{"compound": "Zn(0001)/Ta2O5(100)", "method": "ML-r²SCAN+rVV10 with HSE06 band edges", "electron barrier [eV]": 0.4}
{"compound": "V(110)/B2O3(01−11)", "method": "ML-r²SCAN+rVV10 with HSE06 band edges", "electron barrier [eV]": 3.2}
{"compound": "Mo(110)/LaOBr(001)", "method": "ML-r²SCAN+rVV10 with HSE06 band edges", "electron barrier [eV]": 1.2}
{"compound": "Na(110)/WO3(001)", "method": "ML-r²SCAN+rVV10 with HSE06 band edges", "electron barrier [eV]": 0.0}
{"compound": "Ag(111)/TiO2-terminated SrTiO3(001)", "method": "ML-r²SCAN+rVV10 with HSE06 band edges", "electron barrier [eV]": 0.3}
{"compound": "Nb(110)/BaF2(111)", "method": "ML-r²SCAN+rVV10 with HSE06 band edges", "electron barrier [eV]": 2.3}
{"compound": "Ca(111)/Zr-terminated SrZrO3(010)", "method": "ML-r²SCAN+rVV10 with HSE06 band edges", "electron barrier [eV]": 0.4}
{"compound": "Ru(0001)/LiTaO3(10−10)", "method": "ML-r²SCAN+rVV10 with HSE06 band edges", "electron barrier [eV]": 1.6}
{"compound": "Cu(001)/MoO3(100)", "method": "ML-r²SCAN+rVV10 with HSE06 band edges", "electron barrier [eV]": 0.4}
{"compound": "Pt(001)/SrF2(110)", "method": "ML-r²SCAN+rVV10 with HSE06 band edges", "electron barrier [eV]": 5.0}
{"compound": "Pt(111) on BeAl2O4(101) (olivine structure)", "method": "ML-r²SCAN+rVV10 with HSE06 band edges", "electron barrier [eV]": 5.4}
{"compound": "Cu3Au(111) on Al-ended LiAlO2(101) (γ-LiAlO2 structure)", "method": "ML-r²SCAN+rVV10 with HSE06 band edges", "electron barrier [eV]": 3.4}